| compound | functional | remark | work of separation [J/m2] |
|---|---|---|---|
| NiB (010) grown on ScS (100) | ML-r²SCAN+rVV10 | this method failed a lab check | 1.67 |
| BaMg2As2 (0001) grown on Ba3As2O8 (0001) | ML-r²SCAN+rVV10 | this method failed a lab check | 0.70 |
| P21/m ZrS3(001) on Pbcn Mo2C(010) | ML-r²SCAN+rVV10 | this method failed a lab check | 2.34 |
| Li2Se (110) grown on Sr2Si (100) | ML-r²SCAN+rVV10 | this method failed a lab check | 0.75 |
| CaF2 (111) grown on Cu3PSe4 (010) | ML-r²SCAN+rVV10 | this method failed a lab check | 0.31 |
| Ti2O (01-11) grown on K3Bi (10-10) | ML-r²SCAN+rVV10 | this method failed a lab check | 0.68 |
| NaBr (100) grown on cubic CdS (110) | ML-r²SCAN+rVV10 | this method failed a lab check | 0.34 |
| hexagonal MoS2 (0001) grown on MnPt (110) | ML-r²SCAN+rVV10 | this method failed a lab check | 1.17 |
| TiO (001) grown on CuInS2 (101) | ML-r²SCAN+rVV10 | this method failed a lab check | 1.98 |
| Mg2Ge (111) grown on YVO4 (100) | ML-r²SCAN+rVV10 | this method failed a lab check | 0.83 |
| ScAlN2 (010) [wurtzite (10-10)] grown on Cu3VSe4 (110) | ML-r²SCAN+rVV10 | this method failed a lab check | 1.32 |
| NiB (010) grown on CuAl2 (101) | ML-r²SCAN+rVV10 | this method failed a lab check | 2.75 |
| Pnnm OsAs2(010) on Fm-3m Zn(111) | ML-r²SCAN+rVV10 | this method failed a lab check | 1.46 |
| Fm-3m ScSe(100) on P41212 SiO2(001) | ML-r²SCAN+rVV10 | this method failed a lab check | 1.80 |
| PbI2 (0001) [4H polytype] grown on InGaP2 (112) [zincblende (110)], lattice match 3 | ML-r²SCAN+rVV10 | this method failed a lab check | 0.21 |
| CdF2 (110) grown on InF3 (10-14) | ML-r²SCAN+rVV10 | this method failed a lab check | 1.41 |
| ThIr5 (11-21) grown on LaRh2 (111) | ML-r²SCAN+rVV10 | this method failed a lab check | 4.15 |
| Fm-3m HoAs(100) on P63mc AlN(11-20) | ML-r²SCAN+rVV10 | this method failed a lab check | 1.09 |
| P4/nmm Ba2OTe(001) on P21/c TaON(11-1) | ML-r²SCAN+rVV10 | this method failed a lab check | 0.53 |
| P-4m2 Si3Ge(112) [diamond structure (110)] on F-43m LuNiSb(110) | ML-r²SCAN+rVV10 | this method failed a lab check | 2.10 |
| Mo3Ga (110) grown on Sm2O2Se (01-11) | ML-r²SCAN+rVV10 | this method failed a lab check | 1.87 |
| Fm-3m Ba2MgWO6(110) on Pnma SnSe(100) | ML-r²SCAN+rVV10 | this method failed a lab check | 0.50 |
| δ-NbN (100) grown on Ba4Sb2O (001) | ML-r²SCAN+rVV10 | this method failed a lab check | 0.79 |
| Fm-3m Cs2TeCl6(100) on I4/mmm Ba2ZnN2(101) | ML-r²SCAN+rVV10 | this method failed a lab check | 0.40 |
| Ni3Sn4 (001) grown on Sr2Nb2O7 (010) | ML-r²SCAN+rVV10 | this method failed a lab check | 0.67 |
| CoSi (110) grown on Ca3PN (110), lattice match 2 | ML-r²SCAN+rVV10 | this method failed a lab check | 1.56 |
| P63/mmc La(0001) on P63/mmc WS2(0001) | ML-r²SCAN+rVV10 | this method failed a lab check | 1.25 |
| K2O (110) grown on CoSi2 (111) | ML-r²SCAN+rVV10 | this method failed a lab check | 1.60 |
| ScRh3 (100) grown on Sb2Se3 (100) | ML-r²SCAN+rVV10 | this method failed a lab check | 2.73 |
| YScO3 (100) grown on Sr2ZnN2 (110) | ML-r²SCAN+rVV10 | this method failed a lab check | 1.25 |
| Li (111) grown on W2C (010) | ML-r²SCAN+rVV10 | this method failed a lab check | 3.16 |
| BaMg2Bi2 (0001) grown on BaSe3 (100) | ML-r²SCAN+rVV10 | this method failed a lab check | 0.74 |